According to ML-r²SCAN+rVV10 with HSE06 band edges, P4/nmm NaMgAs(001) on I4/mmm CaO2(001) has an Ev(NaMgAs) - Ev(CaO2) of 2.76 eV. According to ML-r²SCAN+rVV10 with HSE06 band edges, the ScN (100) (Fm-3m)/KBr (100) (Fm-3m) interface has an Ev(ScN) - Ev(KBr) of 3.05 eV. At the ML-r²SCAN+rVV10 with HSE06 band edges level, the InGaP2 (100) (P-4m2) [zincblende (110)]/CaZrO3 (010) (Pnma) interface shows an Ev(InGaP2) - Ev(CaZrO3) of 2.81 eV. At the ML-r²SCAN+rVV10 with HSE06 band edges level, the RbTbS2 (10-14) (R-3m)/SnO2 (101) (P42/mnm) interface, lattice match 2 (remark: 4f levels left out) shows an Ev(RbTbS2) - Ev(SnO2) of 1.89 eV. At the ML-r²SCAN+rVV10 with HSE06 band edges level, the InSe (0001) (R3m)/BAs (111)B (F-43m) interface shows an Ev(InSe) - Ev(BAs) of -0.47 eV. At the ML-r²SCAN+rVV10 with HSE06 band edges level, Pa-3 SrN2O6(100) on C2/c BiVO4(010) shows an Ev(SrN2O6) - Ev(BiVO4) of -1.36 eV. According to ML-r²SCAN+rVV10 with HSE06 band edges, the ZrSe3 (001) (P21/m)/CuI (110) (F-43m) interface has an Ev(ZrSe3) - Ev(CuI) of -0.34 eV. According to ML-r²SCAN+rVV10 with HSE06 band edges, the Si (110) (Fd-3m)/Lu2Sn2O7 (110) (Fd-3m) interface has an Ev(Si) - Ev(Lu2Sn2O7) of 2.94 eV. According to ML-r²SCAN+rVV10 with HSE06 band edges, Pnma LaCrO3(100) on Pnma LaRhO3(100) has an Ev(LaCrO3) - Ev(LaRhO3) of -0.64 eV. According to ML-r²SCAN+rVV10 with HSE06 band edges, the GeO2 (10-10) (P3121)/GaP (111)B (F-43m) interface has an Ev(GeO2) - Ev(GaP) of -2.84 eV. According to ML-r²SCAN+rVV10 with HSE06 band edges, the Sr3P2O8 (01-12) (R-3m)/CaF2 (110) (Fm-3m) interface has an Ev(Sr3P2O8) - Ev(CaF2) of 2.32 eV. According to ML-r²SCAN+rVV10 with HSE06 band edges, the MgO (100) (Fm-3m)/Ba3P14 (010) (P21/c) interface has an Ev(MgO) - Ev(Ba3P14) of -0.79 eV. At the ML-r²SCAN+rVV10 with HSE06 band edges level, the AlInN2 (100) (Pmc21) [wurtzite (11-20)]/AlP (100) (F-43m) interface, lattice match 2 shows an Ev(AlInN2) - Ev(AlP) of -0.52 eV. According to ML-r²SCAN+rVV10 with HSE06 band edges, I4/mmm Ba2HfS4(101) on Fd-3m Ge(111), fit 2 has an Ev(Ba2HfS4) - Ev(Ge) of -1.84 eV. According to ML-r²SCAN+rVV10 with HSE06 band edges, I-42d CuAlS2(110) on I-42d CuBS2(103) has an Ev(CuAlS2) - Ev(CuBS2) of -0.15 eV. At the ML-r²SCAN+rVV10 with HSE06 band edges level, the GaAs (110) (F-43m)/Cu2O (111) (Pn-3m) interface shows an Ev(GaAs) - Ev(Cu2O) of 0.49 eV. According to ML-r²SCAN+rVV10 with HSE06 band edges, the LaSb5O12 (10-11) (R-3m)/OsAl2 (001) (I4/mmm) interface, lattice match 2 has an Ev(LaSb5O12) - Ev(OsAl2) of -3.28 eV. According to ML-r²SCAN+rVV10 with HSE06 band edges, the CuAlO2 (01-12) (R-3m)/CsH (100) (Fm-3m) interface has an Ev(CuAlO2) - Ev(CsH) of 0.03 eV. According to ML-r²SCAN+rVV10 with HSE06 band edges, the Li2S (110) (Fm-3m)/ZrO2 (100) (Pca21) interface has an Ev(Li2S) - Ev(ZrO2) of 1.77 eV. At the ML-r²SCAN+rVV10 with HSE06 band edges level, Fm-3m SrO(100) on Cmce LaOS(111) shows an Ev(SrO) - Ev(LaOS) of -1.41 eV. At the ML-r²SCAN+rVV10 with HSE06 band edges level, the TiP2S6 (110) (Fdd2)/Li2Te (111) (Fm-3m) interface shows an Ev(TiP2S6) - Ev(Li2Te) of -2.00 eV. According to ML-r²SCAN+rVV10 with HSE06 band edges, the Ba3P4 (010) (Fdd2)/Cu3NbS4 (110) (P-43m) interface has an Ev(Ba3P4) - Ev(Cu3NbS4) of 1.34 eV. At the ML-r²SCAN+rVV10 with HSE06 band edges level, I-42d AgAlTe2(101) on Cc Cu2GeS3(010) shows an Ev(AgAlTe2) - Ev(Cu2GeS3) of -0.06 eV. According to ML-r²SCAN+rVV10 with HSE06 band edges, the SrTiO3 (110) (Pm-3m)/Si3Ge (210) (P-4m2) [diamond structure (310)] interface, lattice match 2 has an Ev(SrTiO3) - Ev(Si3Ge) of -3.14 eV. At the ML-r²SCAN+rVV10 with HSE06 band edges level, the Ca2ZnN2 (001) (I4/mmm)/SrAu2O4 (100) (I41/a) interface shows an Ev(Ca2ZnN2) - Ev(SrAu2O4) of 1.71 eV. At the ML-r²SCAN+rVV10 with HSE06 band edges level, the La3TaO7 (110) (Cmcm)/CdS (111)A (F-43m) interface shows an Ev(La3TaO7) - Ev(CdS) of -0.75 eV. At the ML-r²SCAN+rVV10 with HSE06 band edges level, the La2O3 (0001) (P-3m1)/MgSe2 (100) (Pa-3) interface shows an Ev(La2O3) - Ev(MgSe2) of -1.39 eV. At the ML-r²SCAN+rVV10 with HSE06 band edges level, Fm-3m PbSe(110) on Cm InGa3N4(010) [wurtzite (11-20)] shows an Ev(PbSe) - Ev(InGa3N4) of 1.19 eV. According to ML-r²SCAN+rVV10 with HSE06 band edges, the PbF2 (111) (Fm-3m)/SnO2 (110) (P42/mnm) interface, lattice match 2 has an Ev(PbF2) - Ev(SnO2) of 0.12 eV. At the ML-r²SCAN+rVV10 with HSE06 band edges level, the CaCd2As2 (0001) (P-3m1)/RuGa2 (010) (Fddd) interface shows an Ev(CaCd2As2) - Ev(RuGa2) of -0.57 eV. According to ML-r²SCAN+rVV10 with HSE06 band edges, the BaTe3 (101) (P-421m)/MgF2 (110) (P42/mnm) interface has an Ev(BaTe3) - Ev(MgF2) of 5.96 eV. According to ML-r²SCAN+rVV10 with HSE06 band edges, I-42d CuAlTe2(001) on Cmc21 Al4CO4(010) has an Ev(CuAlTe2) - Ev(Al4CO4) of 2.69 eV.